Q: What does ML-r²SCAN give for the ErZn12–InAs(001) interface?
A: The interface energy E_int is 0.57 J m⁻².

Task: estimate the ML-r²SCAN result for LaGe on InAlP2(001).
Answer: interface energy E_int -0.63 J m⁻²

Task: estimate the ML-r²SCAN result for the ScGa–ZnO(000-1) interface.
Answer: interface energy E_int -5.35 J m⁻²

Task: estimate the ML-r²SCAN result for Ni2Ge on 4H-SiC(0001).
Answer: interface energy E_int 1.46 J m⁻²

Q: What does ML-r²SCAN give for the HfRh3–ZnTe(110) interface?
A: The interface energy E_int is 0.68 J m⁻².

Q: What does ML-r²SCAN give for the YZn12–InAlAs2(110) interface?
A: The interface energy E_int is 0.66 J m⁻².

Task: estimate the ML-r²SCAN result for the NbPd3–CdZnTe2(110) interface.
Answer: interface energy E_int 0.65 J m⁻²

Task: estimate the ML-r²SCAN result for the SrSi–AlGaAs2(001) interface.
Answer: interface energy E_int -0.58 J m⁻²

Q: What does ML-r²SCAN give for the NbO–diamond(001) interface?
A: The interface energy E_int is 2.84 J m⁻².

Q: What does ML-r²SCAN give for V on CdSe(0001)?
A: The interface energy E_int is 0.01 J m⁻².

Task: estimate the ML-r²SCAN result for the Ta2AlC–Si(001) interface, with segregated S.
Answer: interface energy E_int 0.69 J m⁻²

Task: estimate the ML-r²SCAN result for the YH2–CdSe(0001) interface.
Answer: interface energy E_int -1.36 J m⁻²

Task: estimate the ML-r²SCAN result for the RhTe–InAlAs2(110) interface.
Answer: interface energy E_int 0.36 J m⁻²

Q: What does ML-r²SCAN give for Ni2In on β-Ga2O3(001)?
A: The interface energy E_int is 1.01 J m⁻².

Q: What does ML-r²SCAN give for the LaS–ZnS(110) interface?
A: The interface energy E_int is -0.26 J m⁻².

Q: What does ML-r²SCAN give for the Rh2Si–CdS(0001) interface?
A: The interface energy E_int is 1.18 J m⁻².

Task: estimate the ML-r²SCAN result for the ZrRu–Cd2SeTe(001) interface.
Answer: interface energy E_int 0.35 J m⁻²

Q: What does ML-r²SCAN give for the VP–AlP(001) interface?
A: The interface energy E_int is 1.65 J m⁻².

Task: estimate the ML-r²SCAN result for the GdSi–Ge(111) interface.
Answer: interface energy E_int -0.09 J m⁻²

Task: estimate the ML-r²SCAN result for the Be–CdTe(001) interface.
Answer: interface energy E_int 1.59 J m⁻²

Task: estimate the ML-r²SCAN result for the CuAl2–3C-SiC(110) interface.
Answer: interface energy E_int 2.06 J m⁻²

Task: estimate the ML-r²SCAN result for the NbCr2–β-Ga2O3(100) interface.
Answer: interface energy E_int -0.61 J m⁻²

Q: What does ML-r²SCAN give for the Pt–H-terminated diamond(001) interface?
A: The interface energy E_int is 1.94 J m⁻².

Q: What does ML-r²SCAN give for the Hf2Ga3–ZnO(0001) interface?
A: The interface energy E_int is -2.84 J m⁻².

Task: estimate the ML-r²SCAN result for VN on 4H-SiC(0001).
Answer: interface energy E_int 0.30 J m⁻²

Q: What does ML-r²SCAN give for the Sc3Si5–InGaAs2(110) interface?
A: The interface energy E_int is 0.17 J m⁻².

Q: What does ML-r²SCAN give for the Zr6FeAl2–AlGaAs2(110) interface?
A: The interface energy E_int is -0.10 J m⁻².

Task: estimate the ML-r²SCAN result for Ti2Pd3 on 3C-SiC(001).
Answer: interface energy E_int 1.22 J m⁻²

Q: What does ML-r²SCAN give for the CaAg–CdZnTe2(110) interface?
A: The interface energy E_int is -1.65 J m⁻².

Task: estimate the ML-r²SCAN result for the RuZn3–4H-SiC(0001) interface.
Answer: interface energy E_int 1.34 J m⁻²

Task: estimate the ML-r²SCAN result for YGa2 on CdS(10-10).
Answer: interface energy E_int -0.65 J m⁻²

Q: What does ML-r²SCAN give for NbGa3 on Si(111), with segregated Ti?
A: The interface energy E_int is 0.69 J m⁻².